{"formula": "HfTi7Cr3Mo", "sg": "Pm-3m", "xc": "ML-r2SCAN, from the Fermi surface", "average Drude plasma frequency [eV]": 3.21}
{"formula": "Zn0.25Cd0.75Se/Zn0.125Mg0.875Se heterojunction, coherently strained to (110)-oriented GaSb", "xc": "ML-HSE06 with spin–orbit coupling", "remark": "this method failed a lab check", "conduction band offset E_c(Zn0.125Mg0.875Se) − E_c(Zn0.25Cd0.75Se) [eV]": 0.91}
{"formula": "In0.5625Al0.1875Ga0.25As0.9375P0.0625/In0.5625Al0.125Ga0.3125As0.25Sb0.75 heterojunction, coherently strained to (001)-oriented InP", "xc": "ML-HSE06 with spin–orbit coupling", "remark": "this method failed a lab check", "conduction band offset E_c(In0.5625Al0.125Ga0.3125As0.25Sb0.75) − E_c(In0.5625Al0.1875Ga0.25As0.9375P0.0625) [eV]": 0.36}
{"formula": "PTaO5/GaN", "xc": "ML-r2SCAN with hybrid band edges", "remark": "a learned potential made the glass; this method failed a lab check", "conduction-band offset ΔE_c (PTaO5 relative to GaN) [eV]": 2.06}